# Output of a DFT surrogate for real and hypothetical materials

[ML-r2SCAN+rVV10 and r2SCAN] KAlSiSe4 (I222): highest infrared-active longitudinal optical mode frequency = 463 cm-1
[ML-r2SCAN] Tb4N2S3 (C2/m, No. 12): highest infrared-active longitudinal optical mode frequency = 685 cm-1
[ML-r2SCAN and PBEsol+U] CrInGaS4 (Pnma, No. 62): highest infrared-active longitudinal optical mode frequency = 393 cm-1
[ML-r2SCAN and r2SCAN+rVV10] Cs6Ti3Be2Sn6Se14 (R3m): highest infrared-active longitudinal optical mode frequency = 520 cm-1
[ML-r2SCAN] ordered In0.5Ga0.5Sb (R3m, No. 160): highest infrared-active longitudinal optical mode frequency = 213 cm-1
[ML-r2SCAN] BaSi2B2O8 (P-1, No. 2): highest infrared-active longitudinal optical mode frequency = 1237 cm-1
[ML-r2SCAN] La11Y5Se24 (C2): highest infrared-active longitudinal optical mode frequency = 230 cm-1
[ML-r2SCAN+U and PBEsol+U] Ba5Sb2O10 (Cc, No. 9): highest infrared-active longitudinal optical mode frequency = 707 cm-1
[ML-r2SCAN] Sr3Ga2WO9 (P-3m1, No. 164): highest infrared-active longitudinal optical mode frequency = 813 cm-1
[ML-r2SCAN+rVV10 and r2SCAN] Cd2Cl2SbP3 (C2, No. 5): highest infrared-active longitudinal optical mode frequency = 437 cm-1
[ML-r2SCAN] TiCdOsRh2O7 (C2, No. 5): highest infrared-active longitudinal optical mode frequency = 701 cm-1
[ML-r2SCAN] Dy2Ho3Cl10F5 (Aea2, No. 41): highest infrared-active longitudinal optical mode frequency = 478 cm-1